Values estimated by a neural network for known or invented materials:

Q: What does ML-DFT-r2SCAN give for hexagonal GaNbY in No. 194?
A: The ε2 at 3 eV excluding the intraband (Drude) term is 15.7.

Task: estimate the ML-DFT-r2SCAN result for MoPt6Cu in P4/mmm.
Answer: ε2 at 3 eV excluding the intraband (Drude) term 18.7